Estimated by a model fitted to DFT

According to surrogate r2SCAN+rVV10, R-3m Sb (01-15)/Pm-3m TmAu (111) has a W_sep of 1.99 J/m2.
At the surrogate r2SCAN+rVV10 level, P63/mmc Pm(0001) on Fm-3m Co2FeAl(111) shows a W_sep of 3.95 J/m2.
At the surrogate r2SCAN+rVV10 level, Fm-3m Fe3Al (100)/P-6m2 InSe (0001) (remark: this method failed a lab check: work of separation) shows a W_sep of 1.7 J/m2.
At the surrogate r2SCAN+rVV10 level, P-6m2 WN (10-10)/C2 Ni5Ge3 (100) shows a W_sep of 2.38 J/m2.